Estimates for ideal, clean interfaces

## Ta(110) on TiC(001) (rock salt structure)
ML-r²SCAN+rVV10 results
remark: this method has passed no lab check, and failed one on pairs that react
interfacial cleavage energy: 4.2 J/m^2